Machine-learning estimates, not calculations

Compound, Functional, Remark, Ideal work of separation [J/m²]
CsAu(110) (Pm-3m) grown on GaSb(100) (F-43m), estimated r²SCAN+rVV10, -, 0.7
CrB(010) (Cmcm) grown on Cu2CdSnTe4(001) (I-42m), estimated r²SCAN+rVV10, this method failed a lab check: work of separation, 2.3
Fm-3m NiSi2(110) on Pnma CoB(210), estimated r²SCAN+rVV10, -, 3.4
Fm-3m ZrO2(110) on Fd-3m Lu2Ti2O7(110), estimated r²SCAN+rVV10, -, 2
CaHI(001) (P4/nmm) grown on Sr3V2O8(0001) (R-3m), estimated r²SCAN+rVV10, -, 0.2
R-3m Ti8C5(01-12) on P6/mmm MgB2(10-11), estimated r²SCAN+rVV10, -, 3
SiO2(110) (I-42d) grown on Ba2ZnBi2(010) (Ibam), estimated r²SCAN+rVV10, -, 1.8
P63/mmc Pt2B(0001) on Cmcm SrSn(001), estimated r²SCAN+rVV10, -, 2.5
NiSi(111) (Pnma) grown on TiB2(0001) (P6/mmm), estimated r²SCAN+rVV10, -, 5
MoS2(0001) (P6_3/mmc) grown on CaZrO3(100) (Pnma), estimated r²SCAN+rVV10, -, 0.4
Mo3Ga(100) (Pm-3n) grown on GaAs(100) (F-43m), estimated r²SCAN+rVV10, this method failed a lab check: work of separation, 2.8
Pd3B(010) (Pnma) grown on YCu5(10-10) (P6/mmm), estimated r²SCAN+rVV10, -, 3.4
Tl(0001)/B-terminated MoB2(0001) interface, estimated r²SCAN+rVV10, "this method has passed no lab check, and failed one on pairs that react", 1.5
HfZrO4(001) (P-1) [baddeleyite (001)] grown on CdP2(010) (Pna2_1), estimated r²SCAN+rVV10, -, 0.6
Ti8C5(01-12) (R-3m) grown on NbC(100) (Fm-3m), estimated r²SCAN+rVV10, -, 4.4
P212121 KAs(001) on Cmce P(010), estimated r²SCAN+rVV10, -, 0.4